1. Pt$_3$Sn(111)/YF$_3$(001) (β-YF3 structure) interface: ML-r2SCAN+rVV10 with HSE06 band edges n-type SBH 4.96 eV
2. Sc$_2$Ni$_8$P (space group Amm2): ML-r2SCAN electrical resistivity at 300 K 29.5 μΩ-cm
3. SrF$_2$(111)/ZrOS(110) heterointerface: ML-r2SCAN+rVV10 with HSE06 band edges valence band step from the substrate to the film -3.91 eV
4. a-Hf$_{0.46}$Ge$_{0.34}$Nb$_{0.12}$Si$_{0.08}$O$_{2.06}$: ML-r2SCAN+rVV10 (remark: a learned potential made the glass) modulus of elasticity 93 GPa
5. Hf(0001) on YPO4(100) (zircon structure): ML-r2SCAN+rVV10 with HSE06 band edges n-type SBH 2.92 eV
6. CaNiRhGa$_2$ (space group P3m1), Ni–Rh exchange defect, charge: 0: ML-r2SCAN antisite pair formation energy (nearby sites) -0.05 eV
7. P-3m1 ZrS2(0001) on Aea2 Si2CN4(100): ML-r2SCAN+rVV10 (remark: this method failed a lab check) ideal work of separation (W$_{sep}$) 0.36 J m-2
8. amorphous Si0.8N0.2O1.5 on GaN: ML-r2SCAN with hybrid band edges (remark: a learned potential made the glass; this method failed a lab check) conduction band discontinuity (insulator relative to the semiconductor) 3.80 eV
9. PaFeO4 (space group Cmcm): ML-r2SCAN ε$_∞$ (r2SCAN) 5.56
10. amorphous Nb0.8Zr0.2O2.4 on 4H-SiC: ML-r2SCAN with hybrid band edges (remark: a learned potential made the glass; this method failed a lab check) conduction band discontinuity (insulator relative to the semiconductor) -0.16 eV
11. Na$_6$FeO$_4$ (space group P4$_2$/nmc): ML-HSE06 estimated energy band gap 1.75 eV
12. CaBiOBr2F (space group P4/nmm): ML-HSE06 estimated energy band gap 3.18 eV
13. U2NbTl3Cl4O8 (space group Pc), at 300 K: ML-r2SCAN κ$_{lat}$ without phonon-isotope scattering 0.52 W/mK
14. MnTe$_2$ (space group Pa-3): ML-r2SCAN, quasi-harmonic to first order α$_V$/3 at 300 K (r2SCAN) 14.1 10⁻⁶/K
15. Sr3Be4Sn4Ga4S21 (space group P31m): ML-r2SCAN static k value 12.4
16. Zr$_4$In$_2$Si$_6$Ge$_3$ (space group P4mm): ML-r2SCAN electrical resistivity at 300 K 21.4 μΩ-cm
17. Pt35GeS36 (space group Pmm2): ML-r2SCAN+rVV10, quasi-harmonic to first order α$_V$/3 at 300 K (r2SCAN) 4.1 10⁻⁶/K
18. BaRuGaP (space group P4/nmm): ML-r2SCAN formation enthalpy -0.79 eV atom⁻¹
19. Ta6GeSb (space group Pm-3), (221) surface: ML-r2SCAN electron work function 3.90 eV
20. Sn(100)/CaWO$_4$(001) (scheelite structure) interface: ML-r2SCAN+rVV10 (remark: this method failed a lab check) separation work 0.32 J m-2
21. Dy$_2$O$_3$ (space group C2/m): ML-r2SCAN electron effective mass 1.09 m_e
22. Sr$_2$ZnO$_3$ (space group Pnma), Ti on the Sr site ($\mathrm{Ti_{Sr}}$): ML-r2SCAN with HSE06 band edges (remark: further charges may be stable) (0/-) charge transition level above the VBM 4.24 eV
23. K$_{0.5}$Ag$_{0.5}$Ta$_{0.75}$Nb$_{0.25}$O$_3$/YScO$_3$ heterojunction grown on KTa$_{0.25}$Sb$_{0.75}$O$_3$(001): an ML model of a dielectric-dependent hybrid with spin–orbit coupling (remark: this method failed a lab check) conduction band step from the first layer to the second layer 3.18 eV
24. Zr6AuAl2 (space group P-62m): ML-r2SCAN+rVV10 bulk modulus B 114 GPa